Within ML-r2SCAN meta-GGA, Dy2MgHfO6 (P21/c) (remark: 4f levels left out) is found to have a r2SCAN E_g w/o SOC of 5.5 eV.

Within ML-r2SCAN meta-GGA, Na2MgZnF6 (R3) is found to have a r2SCAN E_g w/o SOC of 6.2 eV.

BaNdAuTe2Se (Cmcm) was studied in ML-r2SCAN meta-GGA (remark: 4f levels left out), where its r2SCAN E_g w/o SOC equals 1.0 eV.

Within ML-r2SCAN meta-GGA, K3WO3Br3 (R3) is found to have a r2SCAN E_g w/o SOC of 3.8 eV.

Within ML-r2SCAN meta-GGA, LiGa(SeO3)2 (Pnma) is found to have a r2SCAN E_g w/o SOC of 4.5 eV.

Within ML-r2SCAN meta-GGA, RuAs4 (P-1) is found to have a r2SCAN E_g w/o SOC of 0.6 eV.

Within ML-r2SCAN meta-GGA, InAl2N3 (Cc) is found to have a r2SCAN E_g w/o SOC of 2.5 eV.

Ra4NaTa2VO12 (P21/m) was studied in ML-r2SCAN meta-GGA, where its r2SCAN E_g w/o SOC equals 2.6 eV.

Mg2Be2Al2Te7 (P2/c) was studied in ML-r2SCAN meta-GGA, where its r2SCAN E_g w/o SOC equals 2.1 eV.

Within ML-r2SCAN meta-GGA, Na2BeBr4 (I-42m) is found to have a r2SCAN E_g w/o SOC of 5.3 eV.

Within ML-r2SCAN meta-GGA, Pb2B2Te5 (P-3m1) is found to have a r2SCAN E_g w/o SOC of 0.7 eV.

Within ML-r2SCAN meta-GGA, Th(CO3)2 (C2/c) is found to have a r2SCAN E_g w/o SOC of 5.1 eV.